Estimated by a model fitted to DFT

[ML-predicted r2SCAN+rVV10] Pmmn TaNi3(010)/P-62m CaAgP(10-10) stack (remark: this method failed a lab check: work of separation): separation work = 3.3 J/m^2
[ML-predicted r2SCAN+rVV10] Pm-3m YPt3(100)/Pm-3m BaSnO3(100) stack (remark: this method failed a lab check: work of separation): separation work = 3.2 J/m^2